Estimated by a model fitted to DFT

compound  functional  remark  result
tetragonal MgF2(101) on rhombohedral KLaTe2(0001)  ML-estimated r²SCAN+rVV10  -  interface separation energy 0.2 J m⁻²
CsCl-type ErMg(110) on tetragonal TaMoN(001)  ML-estimated r²SCAN+rVV10  -  interface separation energy 2.4 J m⁻²
rhombohedral B13C2(0001) on cubic TiIr3(111)  ML-estimated r²SCAN+rVV10  -  interface separation energy 5.8 J m⁻²
Ta-terminated ε-TaN-structured TaN(0001)–CuZn(110) interface  ML-estimated r²SCAN+rVV10  this method has passed no lab check, and failed one on pairs that react  work of interfacial separation per unit area 4.9 J m⁻²
hexagonal ScB2(10-11) on orthorhombic Nb2B3(010)  ML-estimated r²SCAN+rVV10  -  interface separation energy 3.4 J m⁻²
hexagonal TaB2(10-11) on tetragonal MoSi2(101)  ML-estimated r²SCAN+rVV10  -  interface separation energy 3.8 J m⁻²
tetragonal MnAl(001) on rhombohedral LiPb(10-11)  ML-estimated r²SCAN+rVV10  -  interface separation energy 1.9 J m⁻²
Fm-3m CoSi2(111) on I41md TaP(101)  ML-estimated r²SCAN+rVV10  -  interface separation energy 2.9 J m⁻²
cubic Nb3Sn(111) on tetragonal CaHCl(001)  ML-estimated r²SCAN+rVV10  this method failed a lab check: work of separation  interface separation energy 0.6 J m⁻²
orthorhombic Ag3Sn(100) on spinel ZnCr2O4(111)  ML-estimated r²SCAN+rVV10  this method failed a lab check: work of separation  interface separation energy 1.3 J m⁻²
trigonal SnSe2(0001) on cubic Si(100)  ML-estimated r²SCAN+rVV10  -  interface separation energy 1.7 J m⁻²
L12-ordered CuAu3(111) on cubic Pd3Sn(111)  ML-estimated r²SCAN+rVV10  -  interface separation energy 2.7 J m⁻²
NiGe(011)–La(111) interface  ML-estimated r²SCAN+rVV10  this method has passed no lab check, and failed one on pairs that react  work of interfacial separation per unit area 3 J m⁻²
hexagonal V2AlC(0001) on cubic LuMg(100)  ML-estimated r²SCAN+rVV10  -  interface separation energy 3.3 J m⁻²
monoclinic Ni5Ge3(100) on hexagonal AuSn(10-11)  ML-estimated r²SCAN+rVV10  -  interface separation energy 2.4 J m⁻²
orthorhombic ZrSi(111) on orthorhombic IrSi(011)  ML-estimated r²SCAN+rVV10  -  interface separation energy 2.9 J m⁻²
α-Ti3AlC2(0001) on stannite-type Cu2CdGeTe4(103)  ML-estimated r²SCAN+rVV10  this method failed a lab check: work of separation  interface separation energy 3.1 J m⁻²
tetragonal Rb2HgO2(001) on cation-ordered rock-salt Li3NbO4(100)  ML-estimated r²SCAN+rVV10  -  interface separation energy 0.5 J m⁻²
Pmc21 AlInN2(100) [wurtzite (11-20)] on I-42d CuBSe2(101)  ML-estimated r²SCAN+rVV10  -  interface separation energy 1.4 J m⁻²
cubic Laves phase MgCu2(111) on cubic CsPbBr3(100)  ML-estimated r²SCAN+rVV10  this method failed a lab check: work of separation  interface separation energy 1 J m⁻²
tetragonal Nb4N5(001) on cubic BAs(100)  ML-estimated r²SCAN+rVV10  this method failed a lab check: work of separation  interface separation energy 2.4 J m⁻²
cubic HfRu(100) on monoclinic Cu6Sn5(001)  ML-estimated r²SCAN+rVV10  -  interface separation energy 3.7 J m⁻²
tetragonal Nb5Se4(110) on hexagonal MgB2(10-11)  ML-estimated r²SCAN+rVV10  -  interface separation energy 1.5 J m⁻²
MgCu2-type YNi2(100) on orthorhombic K2PtS2(001)  ML-estimated r²SCAN+rVV10  this method failed a lab check: work of separation  interface separation energy 1.3 J m⁻²
rhombohedral Bi4Se3(0001) on rhombohedral perovskite LaCuO3(10-14)  ML-estimated r²SCAN+rVV10  -  interface separation energy 0.9 J m⁻²
cubic LaNi2(100) on cubic Pd3Sn(100)  ML-estimated r²SCAN+rVV10  -  interface separation energy 3.3 J m⁻²
I4/mmm Mn2Au(001) on P42/mnm RuIn3(001)  ML-estimated r²SCAN+rVV10  this method failed a lab check: work of separation  interface separation energy 2.5 J m⁻²
hexagonal Ti(10-10) on orthorhombic HfSi2(010)  ML-estimated r²SCAN+rVV10  -  interface separation energy 4.8 J m⁻²
P6/mmm SrPd5(0001) on P-6m2 NbN(10-10)  ML-estimated r²SCAN+rVV10  -  interface separation energy 2.3 J m⁻²
monoclinic TaS3(10-2) on tetragonal Zr2Si(001)  ML-estimated r²SCAN+rVV10  -  interface separation energy 3.1 J m⁻²
orthorhombic VB(111) on orthorhombic NiGe(101)  ML-estimated r²SCAN+rVV10  -  interface separation energy 3.8 J m⁻²
body-centered cubic Li(110) on orthorhombic Ca3SiO(001)  ML-estimated r²SCAN+rVV10  this method failed a lab check: work of separation  interface separation energy 0.8 J m⁻²